Estimates for ideal, clean interfaces

Crystal & Method & Remark & Work of separation [J/m²] \\
\hline
P63/mmc Tm(10-10) on Pm-3m SrTiO3(100) & ML-estimated r2SCAN+rVV10 & this method failed a lab check: work of separation & 2.96 \\
cubic Ir(111) on tetragonal Nb$_{4}$N$_{5}$(100) & ML-estimated r2SCAN+rVV10 & - & 3.13 \\
P-6m2 TaN(10-10) on I41/amd Mo2N(101) & ML-estimated r2SCAN+rVV10 & - & 3.21 \\
Pd(111) on top of Sr-ended SrZrO$_{3}$(010) & ML-estimated r2SCAN+rVV10 & this method failed a lab check: a work of adhesion's change between two substrates & 1.21 \\
cubic LaPb$_{3}$(100) on tetragonal Co$_{2}$B(110) & ML-estimated r2SCAN+rVV10 & - & 3.11 \\
monoclinic Ni$_{3}$Sn$_{4}$(001) on cubic RhSi(100) & ML-estimated r2SCAN+rVV10 & - & 2.19 \\
P-3m1 Ag2BaS2(0001) on Pnma BaCu2Se2(101) & ML-estimated r2SCAN+rVV10 & - & 0.74 \\
hexagonal Sr(10-11) on cubic Ir(110) & ML-estimated r2SCAN+rVV10 & - & 3.19 \\